Estimates, from a fitted model

Columns: ML-estimated band-gap energy [eV]; ML-estimated Debye temperature Θ_D [kelvins]
Rh0.75Ru0.25AsS = 1.23, 419
I3OP = 2.30, 116
LaIn2.85Al0.15S6 = 1.45, 266
NaLaCl4O12 = 7.07, 274
RbY0.9Dy0.1Te2 = 2.33, 185
Ti2.7Se0.3O3N2 = 1.63, 576
CaZrTe3 = 0.56, 198
Ga0.73In0.27N = 2.41, 540